Estimates, from a fitted model

For each compound: ML-estimated shear modulus [GPa]; ML-estimated atomic volume [Å³ per atom]; ML-estimated formation enthalpy [eV atom⁻¹]; ML-estimated polycrystalline bulk modulus [GPa]
Zr0.92Si0.08O0.94: 101 13.0 -2.89 200
Cd0.08Co1.92GeO4: 65 10.5 -1.62 180
TaF2: 37.2 13.0 -2.29 110
Ag2Ga0.1Si0.9Se3: 12.9 24 -0.34 44
Na0.7K0.3F: 24.9 14.4 -2.97 42
Tb2Se3: 34.3 25 -2.11 75
Ru3N: 109 11.8 0.07 290
H2N: 6.8 7.9 -0.13 12
VPBi2O8: 38.2 13.3 -2.01 80
K4Ce3Se15: 13.7 29 -1.27 27
Nd2BaCr2O7: 90 12.8 -3.16 150
K9Na6Al5F30: 28.5 13.4 -3.50 49
Cs4IrO4: 11.7 25 -1.40 28
Zn3HgO4: 30.1 12.8 -1.41 120
LiTiPrSiO6: 69 11.5 -3.29 120
Cu2Ga0.11Ge0.89Se3: 21.9 22 -0.32 48
Ta4SnC3 (P63/mmc, hexagonal): 122 13.1 -0.61 250
Ga2Ti2O7 (Fd-3m, cubic): 100 10.0 -2.78 220
C2/m Ho2Ge2Se7: 19.9 26 -1.11 42
Ti2SiC: 122 12.8 -0.85 180
ZrTi3GaN: 94 15.0 -1.00 160
Na0.4K0.6: 1.45 59 0.00 4.5
Ta0.94Nb0.06C0.98: 221 11.0 -0.74 340
Ba3Na2Se4: 18.2 31 -1.94 32
Sr0.01Ca0.99CO3: 34.2 11.8 -2.53 70
NaEr0.95Sc0.05S2: 33.0 22 -2.10 50
ZnIrF6: 17.5 12.7 -1.97 26
SmCd3: 26.8 24 -0.35 59
Tl2CuGe2O6: 23.4 15.9 -1.40 53
Y2Te3: 22.4 34 -1.61 39
Ti2IrS: 79 15.2 -1.11 180
ZnGa2H6S7: 11.2 17.8 -0.54 20